film of crystalline W3Mo on amorphous ZrO2 | ML-DFT (r2SCAN) (remark: a learned potential made the glass) | work of separation with slabs frozen at the interface geometry 2.9 J/m²
film of crystalline HfNi on amorphous Al2O3 | ML-DFT (r2SCAN) (remark: a learned potential made the glass) | work of separation with slabs frozen at the interface geometry 3.8 J/m²
InIr on amorphous HfSiO4 | ML-DFT (r2SCAN) (remark: a learned potential made the glass) | work of separation with slabs frozen at the interface geometry 0.5 J/m²
crystalline Ta3Mo on amorphous Al2O3 with 4.5 O/nm² between them | ML-DFT (r2SCAN) (remark: a learned potential made the glass) | work of separation with slabs frozen at the interface geometry 2.2 J/m²
film of crystalline Pd3Ir on amorphous HfSiO4, with 7 O/nm² at the interface | ML-DFT (r2SCAN) (remark: a learned potential made the glass) | work of separation with slabs frozen at the interface geometry 1.0 J/m²
Zr3Ir on amorphous HfSiO4 | ML-DFT (r2SCAN) (remark: a learned potential made the glass) | work of separation with slabs frozen at the interface geometry 2.7 J/m²
film of ZnBa on amorphous HfO2 | ML-DFT (r2SCAN) (remark: a learned potential made the glass) | work of separation with slabs frozen at the interface geometry 2.2 J/m²
film of crystalline WAlC2 on amorphous Al2O3, with 7 O/nm² at the interface | ML-DFT (r2SCAN) (remark: a learned potential made the glass) | work of separation with slabs frozen at the interface geometry 2.1 J/m²
film of crystalline Ir3Mn on amorphous ZrO2 | ML-DFT (r2SCAN) (remark: a learned potential made the glass) | work of separation with slabs frozen at the interface geometry 1.9 J/m²
film of crystalline MoIrC2 on amorphous Al2O3, with 7 O/nm² at the interface | ML-DFT (r2SCAN) (remark: a learned potential made the glass) | work of separation with slabs frozen at the interface geometry 1.8 J/m²
film of CdHf on amorphous ZrO2 | ML-DFT (r2SCAN) (remark: a learned potential made the glass) | work of separation with slabs frozen at the interface geometry 2.2 J/m²
film of Au3Co on amorphous ZrO2 | ML-DFT (r2SCAN) (remark: a learned potential made the glass) | work of separation with slabs frozen at the interface geometry 0.8 J/m²
film of Cd on amorphous HfSiO4 | ML-DFT (r2SCAN) (remark: a learned potential made the glass) | work of separation with slabs frozen at the interface geometry 0.3 J/m²
Pt3Re on amorphous Al2O3 with 7 O/nm² between them | ML-DFT (r2SCAN) (remark: a learned potential made the glass) | work of separation with slabs frozen at the interface geometry 1.8 J/m²
film of Mo3Ag on amorphous Al2O3, with 7 O/nm² at the interface | ML-DFT (r2SCAN) (remark: a learned potential made the glass) | work of separation with slabs frozen at the interface geometry 1.9 J/m²
Cd3Sr on amorphous Al2O3 | ML-DFT (r2SCAN) (remark: a learned potential made the glass) | work of separation with slabs frozen at the interface geometry 1.5 J/m²